## TcNaO₄ (I4₁/a)
ML-r²SCAN results
h⁺ polaron binding energy: 274 meV

## Zr₆Te₃As₄ (I4/mmm)
ML-r2SCAN+rVV10 results
DOS at the Fermi level: 0.371 per eV per atom

## Sn₃Pt₇YLa₂ (I4̄3m)
ML-r²SCAN results
interband contribution to ε2 at 0.75 eV: 47.9

## BiHf₇SbP₃ (R3m)
ML-r²SCAN results
DOS at the Fermi level: 0.358 per eV per atom